1. a-Hf0.72Si0.18Al0.1O1.95: ML-r2SCAN meta-GGA (remark: a learned potential made the glass) DC dielectric constant 14.5